Al₃GeNi₁₂ (space group P4/mmm) was studied in ML-r2SCAN+rVV10, where its predicted band gap equals 0.0 eV. Rh₅TaZn₄ (space group P4/mmm) was studied in ML-r²SCAN, where its predicted band gap equals 0.0 eV.